Within ML-r2SCAN with HSE06's shift, amorphous Ge46Ba30Ta24 oxynitride with 44% N (remark: a learned potential made the glass; this method failed a lab check) is found to have an estimated Tauc gap of 3.44 eV.
Within ML-r2SCAN with HSE06's shift, amorphous Si57Ba36Zr7 oxide (remark: a learned potential made the glass; this method failed a lab check) is found to have an estimated Tauc gap of 5.91 eV.
melt-quenched amorphous Zn12.7Ta12.4Nb5.7Ga4.6O64.7 was studied in ML-r2SCAN with HSE06's shift (remark: a learned potential made the glass; this method failed a lab check), where its estimated Tauc gap equals 4.44 eV.
amorphous Ta65Si19Ti16 oxide was studied in ML-r2SCAN with HSE06's shift (remark: a learned potential made the glass; this method failed a lab check), where its estimated Tauc gap equals 4.54 eV.
Within ML-r2SCAN with HSE06's shift, melt-quenched amorphous Zr31Al3.4La3.4O42.3N19.9 (remark: a learned potential made the glass; this method failed a lab check) is found to have an estimated Tauc gap of 3.40 eV.
melt-quenched amorphous Nb20.9Mg9.7Hf5.4O46.7N17.3 was studied in ML-r2SCAN with HSE06's shift (remark: a learned potential made the glass; this method failed a lab check), where its estimated Tauc gap equals 3.38 eV.
amorphous Sb28Ge10Te48Se14 was studied in ML-r2SCAN with HSE06's shift (remark: a learned potential made the glass; this method failed a lab check), where its estimated Tauc gap equals 0.73 eV.
amorphous silicon potassium germanium oxide (K/(Si+K+Ge) = 0.22, Ge/(Si+K+Ge) = 0.09) was studied in ML-r2SCAN with HSE06's shift (remark: a learned potential made the glass; this method failed a lab check), where its estimated Tauc gap equals 5.87 eV.
amorphous S26Sb17Se57 was studied in ML-r2SCAN with HSE06's shift (remark: a learned potential made the glass; this method failed a lab check), where its estimated Tauc gap equals 1.44 eV.
Within ML-r2SCAN with HSE06's shift, amorphous Y50Zr31Hf19 oxide (remark: a learned potential made the glass; this method failed a lab check) is found to have an estimated Tauc gap of 5.30 eV.
melt-quenched amorphous Y13.1Al13.1La10.5Sr7O45.1N11.3 was studied in ML-r2SCAN with HSE06's shift (remark: a learned potential made the glass; this method failed a lab check), where its estimated Tauc gap equals 3.67 eV.
amorphous Si85B15 oxynitride with 25% N was studied in ML-r2SCAN with HSE06's shift (remark: a learned potential made the glass; this method failed a lab check), where its estimated Tauc gap equals 5.61 eV.